ML estimates for possibly hypothetical materials (not calculations).

Calculations on La3Pd2GaAu3 (Fm-3m) with ML-DFT (r2SCAN) yield an absorption of a small sphere in water (400 to 700 nm) of 23.3 μm²/μm³.
Calculations on ScPt2Ge (I4/mmm) with ML-DFT (r2SCAN) yield an absorption of a small sphere in water (400 to 700 nm) of 12.0 μm²/μm³.
Calculations on Yb6In2BO (Fm-3m) with ML-DFT (r2SCAN) yield an absorption of a small sphere in water (400 to 700 nm) of 19.6 μm²/μm³.
Calculations on ErRhBC (P4/nmm) with ML-DFT (r2SCAN) yield an absorption of a small sphere in water (400 to 700 nm) of 19.5 μm²/μm³.
With ML-r²SCAN+rVV10, we obtain for InTeSe2 (P-3m1) an absorption of a small sphere in water (400 to 700 nm) of 12.6 μm²/μm³.
With ML-DFT (r2SCAN), we obtain for AuIrPt2 (Cmmm) an absorption of a small sphere in water (400 to 700 nm) of 12.1 μm²/μm³.
Calculations on TaRh6Sn (P4/mmm) with ML-DFT (r2SCAN) yield an absorption of a small sphere in water (400 to 700 nm) of 8.39 μm²/μm³.
Calculations on Mg2ZnGa (Pmmm) with ML-DFT (r2SCAN) yield an absorption of a small sphere in water (400 to 700 nm) of 8.14 μm²/μm³.